Surrogate-model predictions

Q: What does ML-predicted HSE06 give for an interstitial Hf atom adjacent to Si at a site normally held by Hf in monoclinic HfO2 (P21/c)?
A: The binding energy (positive if they attract) (Si_Hf(0) + Hf_i(+4) → Si_Hf–Hf_i(+4)) is 1.88 eV.